Estimated by a model fitted to DFT

crystal	space group	system	functional	remark	result
zincblende Si0.5Ge0.5	F-43m, cubic	K–Pt complex (K_i–Pt_Si), ordered alloy phase	estimated HSE06	shallow levels aren't counted	charge-state transition level (0/-1) referenced to the VBM 0.71 eV
diamond-cubic Ge	Fd-3m	Ru on Ge's site next to interstitial H	ML-predicted HSE06	shallow levels aren't counted	charge-state transition level (+1/0) referenced to the VBM 0.49 eV
diamond cubic Si	Fd-3m	Be on Si's site next to interstitial Fe	ML-predicted HSE06	shallow levels aren't counted	charge-state transition level (0/-1) referenced to the VBM 0.36 eV
ZnGaInO4	P2/m, monoclinic	W–Be complex (W_In–Be_Ga), ordered alloy phase	ML-estimated HSE06	shallow levels aren't counted	charge-state transition level (+1/0) referenced to the VBM 2.96 eV
4H-SiC	P63mc	Fe on Si's site next to interstitial N	ML-estimated HSE06	shallow levels aren't counted	charge-state transition level (0/-1) referenced to the VBM 1.51 eV
InP	-	Fe–Zn complex (Fe_i–Zn_In)	ML-predicted HSE06	shallow levels aren't counted	charge-state transition level (+1/0) referenced to the VBM 0.59 eV
o-HfO2	Pca21, orthorhombic	Co–W complex (Co_i–W_Hf)	ML-HSE06	shallow levels aren't counted	charge-state transition level (+2/+1) referenced to the VBM 3.22 eV
β-Si3N4	-	Sc–B complex (Sc_Si–B_Si)	estimated HSE06	shallow levels aren't counted	charge-state transition level (+1/0) referenced to the VBM 0.07 eV